# Output of a DFT surrogate for possibly hypothetical materials (not calculations)

Compound & Space group & System & Theory & Remark & Ionization energy [eV] \\
\hline
CoLi2SiTe4 (010) surface & Pc & from the bulk band edges & ML-r2SCAN & - & 5.3 \\
La2GeO2S3 & Pnma & (001) surface, from the bulk band edges & ML-HSE06 & - & 5.6 \\
Sr2NF & Fd-3m & (210) surface, from the bulk band edges & ML-HSE06 & - & 2.8 \\
InAl2As3 & P3m1 & (0001) surface, from the bulk band edges & ML-HSE06 & - & 5.0 \\
GeO (010) surface & Pmn2_1 & from the bulk band edges & ML-HSE06 & - & 5.3 \\
ZnAgScTe3 & P21/m & (10-1) surface, from the bulk band edges & ML-HSE06 & - & 5.1 \\
Mg3HgS4 & Pmn21 & (100) surface, from the bulk band edges & ML-HSE06 & - & 7.0 \\
Rh6Mn3O11 (02-21) surface & P-3m1 & from the bulk band edges & ML-HSE06 & - & 5.2 \\
Gd3Mg3AlTe4S7 & P21/c & (10-2) surface, from the bulk band edges & ML-r2SCAN+rVV10 & - & 5.2 \\
GaEr2N3 (010) surface & Cmc2_1 & from the bulk band edges & ML-HSE06 & 4f levels left out & 4.2 \\
In4S3 & P-43m & (100) surface, from the bulk band edges & ML-r2SCAN+rVV10 & - & 4.8 \\
TiGdO3Cl (001) surface & C2/m & from the bulk band edges & ML-HSE06 & - & 8.5 \\